HfNbCu2Si4 [Immm]; ML-DFT (r2SCAN); predicted E_g: 0.00 eV